formula & space group & functional & Debye temperature [K] \\
\hline
ZrScAl6RuPt2 & P42/n & ML-DFT (r2SCAN) & 396 \\